Throughout this document, values are a machine-learned model's estimates of what the named functional would produce, not calculations or measurements. Some random noise has been added.

[ML-estimated r2SCAN] The best-site segregation energy for one H atom in an interstitial position at the interface of Y2Au on SiGe(110) (remark: an idealized interface) is about -2.37 eV.
In this work, the neutral-pair binding energy for the Ti vacancy in the first coordination shell of substitutional P on the Ti site in tetragonal SrTiO3 at the ML-estimated HSE06 level is 4.3 eV.
Based on ML-estimated HSE06, the pairing energy (isolated neutral defects minus neutral pair, positive if bound) for substitutional Ba on the Ge site immediately neighbouring the C_Ge substitutional defect in germanium is estimated at 1.1 eV.
We consider Os(0001)/rutile-type TiO2(100) with F impurities at 5.9e14 cm⁻² between film and substrate (remark: not checked against measurements), for which the ML-estimated r2SCAN relaxed separation work is 1.40 J/m².
As for the nearest-neighbour pair of a single Ni interstitial and one Na atom in an interstitial position in rutile GeO2, the pair binding strength (energy by which the neutral pair lies below its separate neutral constituents) with ML-estimated HSE06 comes out at 0.5 eV.
For a substitutional Mg atom at the interface that Si(111) forms with Ni3Ge (remark: an idealized interface), the ML-estimated r2SCAN interface segregation energy (lowest-energy interface site minus semiconductor bulk site) is -2.55 eV.
The ML-estimated r2SCAN data give the solute segregation energy (energy with the dopant at its preferred interface site less that with it in the semiconductor) for a single Sn atom replacing Si at the Si(111) face beneath a layer of TiAl (remark: an idealized interface) as -0.9 eV.
Entry for an extra Ni atom between lattice sites and Sn occupying one Ge site in adjacent positions in the rutile GeO2 lattice: ML-estimated HSE06 pair binding energy (energy of the isolated neutral defects minus that of the neutral pair) = about 0.5 eV.
Within the ML-estimated r2SCAN approximation, the segregation energy per atom (most stable interface position minus a position inside the semiconductor) for C occupying one Ge site at the Ge(111) face beneath a layer of Ni3Si (remark: an idealized interface) takes the value -1.0 eV.
Result for Ge (Fd-3m) containing the Sb-on-Ge substitution and the Co_i defect as nearest neighbours, ML-estimated HSE06 level, pair binding strength (energy by which the neutral pair lies below its separate neutral constituents): about 0.66 eV.
Using ML-estimated r2SCAN, we find that the work of separation (relaxed separated slabs minus the joined interface, per unit area, with the impurity on its preferred side) for Sr(111) deposited over Cl at a dose of 6.0e14 cm^-2 on W-ended tungsten carbide-type WC(0001) (remark: not checked against measurements) is 1.72 J/m2.
The ML-estimated HSE06 result for the binding energy (drop in energy from two distant neutral defects to one neutral pair) of the Pd_i defect directly beside substitutional Al on the Ge site in SiGe (F-43m) is about 1.47 eV.
In this work, the neutral-pair binding energy (positive when the pair is more stable than its separate neutral parts) for Zn at a site normally held by W and an adsorbed Sc atom in adjacent positions in the monolayer WS2 lattice at the ML-estimated HSE06 level is about 4.4 eV.
